Surrogate-model predictions

Within ML-r2SCAN+rVV10, the tetragonal Zr9S2(001)/cubic neodymium antimonide (100) interface is found to have a W_sep of 1.97 J m-2.